Estimates from a network trained on simulations for known or invented materials:

When I-4 ZnIn2Te4(100) on Cmc21 SrBi2Ta2O9(100) is calculated with ML-r2SCAN+rVV10 with HSE06 band edges, the CBM of ZnIn$_{2}$Te$_{4}$ relative to SrBi$_{2}$Ta$_{2}$O$_{9}$ is 0.5 eV.

We ran ML-r2SCAN+rVV10 with HSE06 band edges on the monoclinic YNbO$_{4}$(010)/cubic BaF$_{2}$(110) heterointerface and found that its CBM of YNbO$_{4}$ relative to BaF$_{2}$ is -1.8 eV.

When the B1 MgO(100)/orthorhombic GeF$_{2}$(011) heterointerface is calculated with ML-r2SCAN+rVV10 with HSE06 band edges, the CBM of MgO relative to GeF$_{2}$ is 1.8 eV.

When P63mc CdS(10-10) on F-43m HgS(110) is calculated with ML-r2SCAN+rVV10 with HSE06 band edges, the CBM of CdS relative to HgS is 1.4 eV.

We ran ML-r2SCAN+rVV10 with HSE06 band edges on the trigonal Pr$_{2}$O$_{2}$Se(01-11)/cubic Sc$_{2}$O$_{3}$(100) heterointerface (remark: 4f levels left out) and found that its CBM of Pr$_{2}$O$_{2}$Se relative to Sc$_{2}$O$_{3}$ is -0.7 eV.

We ran ML-r2SCAN+rVV10 with HSE06 band edges on the cubic perovskite RbCaF$_{3}$(100)/tetragonal TeO$_{2}$(101) heterointerface and found that its CBM of RbCaF$_{3}$ relative to TeO$_{2}$ is 2.6 eV.

We ran ML-r2SCAN+rVV10 with HSE06 band edges on the cubic PbF$_{2}$(111)/cubic Si(100) heterointerface and found that its CBM of PbF$_{2}$ relative to Si is 1.1 eV.

We ran ML-r2SCAN+rVV10 with HSE06 band edges on the tetragonal SrAu$_{2}$O$_{4}$(112)/monoclinic BiVO$_{4}$(11-1) heterointerface and found that its CBM of SrAu$_{2}$O$_{4}$ relative to BiVO$_{4}$ is 0.0 eV.

When the cubic Ag$_{2}$MoO$_{4}$(110)/orthorhombic BaAu$_{2}$P$_{4}$(001) heterointerface is calculated with ML-r2SCAN+rVV10 with HSE06 band edges, the CBM of Ag$_{2}$MoO$_{4}$ relative to BaAu$_{2}$P$_{4}$ is 1.2 eV.

We ran ML-r2SCAN+rVV10 with HSE06 band edges on the cubic Li$_{2}$S(110)/trigonal SnS$_{2}$(0001) heterointerface and found that its CBM of Li$_{2}$S relative to SnS$_{2}$ is 3.3 eV.

When the tetragonal SrMoO$_{4}$(001)/cubic SrTiO$_{3}$(110) heterointerface, lattice match 2 is calculated with ML-r2SCAN+rVV10 with HSE06 band edges, the CBM of SrMoO$_{4}$ relative to SrTiO$_{3}$ is 0.4 eV.

When the pyrochlore-type La$_{2}$Zr$_{2}$O$_{7}$(110)/cubic Ge(100) heterointerface, lattice match 3 is calculated with ML-r2SCAN+rVV10 with HSE06 band edges, the CBM of La$_{2}$Zr$_{2}$O$_{7}$ relative to Ge is 1.2 eV.

When the hexagonal MoSe$_{2}$(0001)/tetragonal Rb$_{2}$HgO$_{2}$(001) heterointerface is calculated with ML-r2SCAN+rVV10 with HSE06 band edges, the CBM of MoSe$_{2}$ relative to Rb$_{2}$HgO$_{2}$ is -2.4 eV.

We ran ML-r2SCAN+rVV10 with HSE06 band edges on the orthorhombic Sc$_{2}$Te$_{3}$(001)/rhombohedral Ga$_{2}$O$_{3}$(01-12) heterointerface and found that its CBM of Sc$_{2}$Te$_{3}$ relative to Ga$_{2}$O$_{3}$ is -0.3 eV.

We ran ML-r2SCAN+rVV10 with HSE06 band edges on Fm-3m PbS(100) on Pnma Sr2Si(001) and found that its CBM of PbS relative to Sr$_{2}$Si is -0.9 eV.

When Pnma MoO3(100) on P4/nmm ThOTe(001) is calculated with ML-r2SCAN+rVV10 with HSE06 band edges, the CBM of MoO$_{3}$ relative to ThOTe is -0.4 eV.

When the wurtzite-derived Zn$_{2}$PN$_{3}$(100)/hexagonal BN(0001) heterointerface is calculated with ML-r2SCAN+rVV10 with HSE06 band edges, the CBM of Zn$_{2}$PN$_{3}$ relative to BN is -0.1 eV.

We ran ML-r2SCAN+rVV10 with HSE06 band edges on the rhombohedral SmSI(0001)/α-CaF$_{2}$(111) heterointerface (remark: 4f levels left out) and found that its CBM of SmSI relative to CaF$_{2}$ is -3.4 eV.

We ran ML-r2SCAN+rVV10 with HSE06 band edges on the hexagonal PbI$_{2}$(0001) [4H polytype]/cubic CdS(111)A heterointerface, lattice match 2 and found that its CBM of PbI$_{2}$ relative to CdS is -0.9 eV.

When the orthorhombic Gd$_{3}$NbO$_{7}$(100)/double perovskite Ca$_{3}$WO$_{6}$(10-1) heterointerface is calculated with ML-r2SCAN+rVV10 with HSE06 band edges (remark: 4f levels left out), the CBM of Gd$_{3}$NbO$_{7}$ relative to Ca$_{3}$WO$_{6}$ is -0.2 eV.

We ran ML-r2SCAN+rVV10 with HSE06 band edges on I-42m Ag2ZnSnS4(001) on R-3m KLuS2(0001) and found that its CBM of Ag$_{2}$ZnSnS$_{4}$ relative to KLuS$_{2}$ is -2.4 eV.

We ran ML-r2SCAN+rVV10 with HSE06 band edges on P4/nmm ThOS(001) on P42/mnm MnF2(110) and found that its CBM of ThOS relative to MnF$_{2}$ is -2.2 eV.

When the tetragonal CaHCl(001)/cubic CuI(110) heterointerface is calculated with ML-r2SCAN+rVV10 with HSE06 band edges, the CBM of CaHCl relative to CuI is 0.9 eV.

We ran ML-r2SCAN+rVV10 with HSE06 band edges on the cubic SiC$_{2}$N$_{4}$(111)/tetragonal SnO$_{2}$(101) heterointerface and found that its CBM of SiC$_{2}$N$_{4}$ relative to SnO$_{2}$ is 3.9 eV.

When the rhombohedral Sr$_{3}$P$_{2}$O$_{8}$(0001)/β-ZrMo$_{2}$O$_{8}$(20-1) heterointerface is calculated with ML-r2SCAN+rVV10 with HSE06 band edges, the CBM of Sr$_{3}$P$_{2}$O$_{8}$ relative to ZrMo$_{2}$O$_{8}$ is 4.9 eV.

We ran ML-r2SCAN+rVV10 with HSE06 band edges on the L-Mg$_{2}$NF(001)/tetragonal Sr$_{2}$TiO$_{4}$(001) heterointerface and found that its CBM of Mg$_{2}$NF relative to Sr$_{2}$TiO$_{4}$ is 1.6 eV.

When the cubic NaF(100)/half-Heusler YPtSb(110) heterointerface is calculated with ML-r2SCAN+rVV10 with HSE06 band edges, the CBM of NaF relative to YPtSb is 1.4 eV.

When P-3m1 La2O3(0001) on I-42d CdGeAs2(100) is calculated with ML-r2SCAN+rVV10 with HSE06 band edges, the CBM of La$_{2}$O$_{3}$ relative to CdGeAs$_{2}$ is 2.2 eV.

When R-3 ZnPtF6(01-12) on P21/c SrNb2O6(010), fit 2 is calculated with ML-r2SCAN+rVV10 with HSE06 band edges, the CBM of ZnPtF$_{6}$ relative to SrNb$_{2}$O$_{6}$ is -1.1 eV.

When Fdd2 Au2O3(110) on I4/mmm Sr2TiO4(001) is calculated with ML-r2SCAN+rVV10 with HSE06 band edges, the CBM of Au$_{2}$O$_{3}$ relative to Sr$_{2}$TiO$_{4}$ is -0.7 eV.

When the trigonal BaZnO$_{2}$(10-10)/cubic Ge(100) heterointerface is calculated with ML-r2SCAN+rVV10 with HSE06 band edges, the CBM of BaZnO$_{2}$ relative to Ge is 0.5 eV.

We ran ML-r2SCAN+rVV10 with HSE06 band edges on the rhombohedral Ga$_{3}$PO$_{7}$(11-20)/hexagonal MoSe$_{2}$(0001) heterointerface and found that its CBM of Ga$_{3}$PO$_{7}$ relative to MoSe$_{2}$ is 1.4 eV.